Surrogate-model predictions

We ran ML-estimated r2SCAN+rVV10 on W (110) [Im-3m] deposited on BaPd (010) [Cmcm] and found that its work of separation is 1.86 J/m². When Fd-3m LuRh2(111) on Pm-3n Cr3Si(111) is calculated with ML-estimated r2SCAN+rVV10, the work of separation is 4.86 J/m². When PbS (100) [Fm-3m] deposited on MoS2 (0001) [R3m] is calculated with ML-estimated r2SCAN+rVV10, the work of separation is 0.38 J/m². We ran ML-estimated r2SCAN+rVV10 on Sr2NI (0001) [R-3m] deposited on Rb2SnCl6 (111) [Fm-3m] and found that its work of separation is 0.15 J/m². When Ca (001) on YB2 (10−11) is calculated with ML-estimated r2SCAN+rVV10 (remark: this method has passed no lab check, and failed one on pairs that react), the work of separation is 1.71 J/m². We ran ML-estimated r2SCAN+rVV10 on MgS (100) [Fm-3m] deposited on ZnTe (110) [F-43m] and found that its work of separation is 0.23 J/m². We ran ML-estimated r2SCAN+rVV10 on NiS (10-11) [R3m] deposited on Tc (0001) [P63/mmc] and found that its work of separation is 3.06 J/m². We ran ML-estimated r2SCAN+rVV10 on Hf3Te2 (001) [I4/mmm] deposited on SrS (100) [Fm-3m] (remark: this method failed a lab check: work of separation) and found that its work of separation is 0.32 J/m². When Nd (0001) [P63/mmc] deposited on PrN (100) [Fm-3m] is calculated with ML-estimated r2SCAN+rVV10 (remark: this method failed a lab check: work of separation), the work of separation is 1.52 J/m². We ran ML-estimated r2SCAN+rVV10 on PdSb2 (100) [Pa-3] deposited on YSi2 (001) [I41/amd] and found that its work of separation is 1.17 J/m².